Surrogate-model predictions (not simulated directly).

According to ML-r2SCAN+rVV10 with HSE06 band edges, Rh(001) on KCl(110) (rock salt type) has an n-type SBH of 2.57 eV. According to ML-r2SCAN+rVV10 with HSE06 band edges, CuAu(101) on YAlO$_3$(001) (orthorhombic perovskite type) has an n-type SBH of 3.84 eV. According to ML-r2SCAN+rVV10 with HSE06 band edges, Ru(0001) on TiO$_2$(100) (rutile structure) has an n-type SBH of 0.50 eV. According to ML-r2SCAN+rVV10 with HSE06 band edges, Rh(001) on MgSiN$_2$(100) (β-NaFeO2 type) has an n-type SBH of 3.45 eV. According to ML-r2SCAN+rVV10 with HSE06 band edges, Pd(001) on BaSO$_4$(100) (baryte type) has an n-type SBH of 3.86 eV. According to ML-r2SCAN+rVV10 with HSE06 band edges, Ag(001) on Si-terminated La$_2$SiO$_5$(010) (X1 oxyorthosilicate type) has an n-type SBH of 2.30 eV. At the ML-r2SCAN+rVV10 with HSE06 band edges level, Sb(0001) on BN(110) (zinc blende structure) shows an n-type SBH of 2.41 eV. According to ML-r2SCAN+rVV10 with HSE06 band edges, Pb(111) on YOF(0001) (rhombohedral oxyfluoride structure) has an n-type SBH of 2.81 eV. At the ML-r2SCAN+rVV10 with HSE06 band edges level, Ta(110) on CuAlO$_2$(01$\bar{1}$2) (delafossite type) shows an n-type SBH of 1.77 eV. At the ML-r2SCAN+rVV10 with HSE06 band edges level, Sb(0001) on Sr-terminated SrZrO$_3$(101) (orthorhombic perovskite type) shows an n-type SBH of 3.15 eV. According to ML-r2SCAN+rVV10 with HSE06 band edges, Pd(111) on Hf-terminated SrHfO$_3$(101) (orthorhombic perovskite type) has an n-type SBH of 3.32 eV. According to ML-r2SCAN+rVV10 with HSE06 band edges, CoAl(110) on Bi$_2$O$_3$(010) (bismite type) has an n-type SBH of 1.15 eV.